Crystal & Symmetry & Case & Method & Remark & Result \\
\hline
Ir8Cu2Te & C2/m & - & ML-r2SCAN meta-GGA & - & ω_p 3.06 eV \\
rhodium(III) oxide(II) & - & point defect N_O, in the growth limit that most favours this defect & ML-r2SCAN with HSE06 band edges & further charges may be stable & formation energy with the Fermi level at midgap 1.79 eV \\
amorphous Si90Fe10 oxide & - & - & ML-r2SCAN meta-GGA & a learned potential made the glass & zero-frequency dielectric constant 4.11 \\
a-SiO2/a-HfO2 (oxide layer: 50% Dy + 50% Tc) & - & - & ML-r2SCAN meta-GGA & a learned potential made the glass; this method failed a lab check; the HfO2 is largely crystalline & shift in threshold voltage -0.288 V \\